MgSe₀.₇₅S₀.₂₅/In₀.₁₈₇₅Al₀.₈₁₂₅As₀.₆₈₇₅Sb₀.₃₁₂₅ heterojunction on a (110) InAs substrate
functional: ML-HSE06 + spin-orbit coupling
remark: this method failed a lab check
valence band offset of MgS₀.₂₅Se₀.₇₅ with respect to In₀.₁₈₇₅Al₀.₈₁₂₅As₀.₆₈₇₅Sb₀.₃₁₂₅: -2.0 eV

Al₂AmSi₂O₈ (P3̄c1, no. 165)
functional: ML-r²SCAN
G: 60 GPa

amorphous SiO2/HfO2 with an oxide layer of 75% Gd and 25% Tc
functional: ML-r²SCAN
remark: a learned potential made the glass; this method failed a lab check; the HfO2 is largely crystalline
threshold voltage shift ΔV_th: -0.37 V

ZnVO₃ (Cmcm, no. 63)
functional: ML-r²SCAN+U
estimated bandgap energy: 2.3 eV

Fr₈K₇RbBrCl₇ (R3m, no. 160)
functional: ML-GGA-PBEsol
bulk resistivity at room temperature: 22 μΩ·cm

BaGa₃O₈ (P2₁/m, no. 11)
functional: ML-PBEsol+U
ε_s: 13

R-3m RbLaO2(0001) on Fd-3m ZrW2(111)
functional: ML-r²SCAN+rVV10
remark: this method failed a lab check
work of separation W_sep: 0.4 J/m^2

AgSbAsO₆ (C2/c, no. 15)
functional: ML-r²SCAN
estimated bandgap energy: 0.6 eV

P-3m1 MgCl2(0001) on F-43m ZrCoBi(110)
functional: ML-r²SCAN+rVV10
remark: this method failed a lab check
work of separation W_sep: 0.2 J/m^2

Li₂Al₃AgSn₆Te₁₂ (P3m1, no. 156)
functional: ML-r²SCAN
bulk elastic modulus: 32 GPa

HgCdS2 (Pna21), Cd vacancy, in the growth that favours it most
functional: ML-r²SCAN+rVV10 with HSE06 band edges
remark: further charges may be stable
formation energy with the Fermi level at midgap: 1.8 eV

Im-3m Cr(100) on I41/amd ThCl4(101)
functional: ML-r²SCAN+rVV10 with HSE06 band edges
remark: this method failed a lab check
n-type Schottky barrier height: 0.9 eV